None of the values below was calculated or measured; each is a machine-learned estimate of what the named method would yield. Some random noise has been added.

The value we adopt for the estimated r2SCAN segregation energy (best interface site versus semiconductor bulk, negative values favour pile-up) of substitutional As at an interface site in the NbPt2/Si(111) stack (remark: an idealized interface) is -0.95 eV.
Our estimated r2SCAN estimate of the segregation energy for a single Sc interstitial at the junction of TiAl2 and Si(001) (remark: an idealized interface) is -2.23 eV.
The solute segregation energy (energy with the dopant at its preferred interface site less that with it in the semiconductor) obtained with estimated r2SCAN for Al on a host lattice site at the interface that Si(111) forms with HfNi2Si2 (remark: an idealized interface) is -1.0 eV.
Estimated r2SCAN predicts the segregation energy per dopant atom for a single P atom replacing Si at the interface that SiGe(110) forms with VGe2 (CrSi2 type) (remark: an idealized interface) to be about -1.37 eV.
The estimated r2SCAN functional places the solute segregation energy (energy with the dopant at its preferred interface site less that with it in the semiconductor) for a substitutional Sn atom at the junction of Lu and Si(111) (remark: an idealized interface) at -0.5 eV.
At the estimated r2SCAN level, the interfacial segregation energy for the Al_i defect at the buried interface of YGa2-covered Si(001) (remark: an idealized interface) is -2.1 eV.
Density functional theory with estimated r2SCAN puts the segregation energy (energy change on moving the dopant from inside the semiconductor to its most stable interface site) for Sn on the Si sublattice placed at the ZrVSi-on-Si(001) interface (remark: an idealized interface) at 0.08 eV.
With exchange and correlation described by estimated r2SCAN, the segregation energy (energy change on moving the dopant from inside the semiconductor to its most stable interface site) for the W_i defect placed at the NiGa-on-SiGe(110) interface (remark: an idealized interface) is -2.9 eV.
Within estimated r2SCAN, the segregation energy (best interface site versus semiconductor bulk, negative values favour pile-up) for one Ga atom in place of a host Si atom at the interface of Gd3Si5 on Si(110) (remark: an idealized interface) comes to -0.79 eV.
